# Machine-learning estimates for real and hypothetical materials (not simulated directly)

Q: What does ML-HSE06+SOC give for the interface of Mg0.25Cd0.75S with Al0.1875In0.8125P, coherently strained to (001)-oriented GaSb (remark: this method failed a lab check)?
A: The conduction band offset ΔEc (positive if lower in Cd0.75Mg0.25S) is 0.09 eV.

Q: What does ML-r2SCAN+rVV10 give for monolayer HfS2 on Sb(0001)?
A: The Wad (unrelaxed) is 0.25 J/m^2.

Q: What does ML-r2SCAN+rVV10 give for melt-quenched amorphous 68.2HfO2·15.6B2O3·16.2SiO2 (remark: a learned potential made the glass)?
A: The tensile modulus is 107 GPa.

Task: estimate the ML-DFT-r2SCAN result for GaNbCo2 [P4/mmm].
Answer: plasma frequency ωp 3.96 eV

Task: estimate the ML-r2SCAN+rVV10 result for C6Sb2F12 (100) [P2_1/c].
Answer: surface energy per unit area 0.09 J/m^2

Q: What does ML-r2SCAN with HSE06 band edges give for the Cl_O defect in Sr2WO4 [C2/c] (remark: further charges may be stable)?
A: The ε(0/+) − Ev is 0.90 eV.

Task: estimate the ML-DFT-r2SCAN result for Nb6C3N2 (010) [C2/m].
Answer: surface energy per unit area 1.84 J/m^2

Task: estimate the ML-HSE06+SOC result for the interface of Ga0.9375In0.0625As with Al0.25Ga0.75As0.625Sb0.375, coherently strained to (001)-oriented GaAs (remark: this method failed a lab check).
Answer: conduction band offset ΔEc (positive if lower in In0.0625Ga0.9375As) 0.39 eV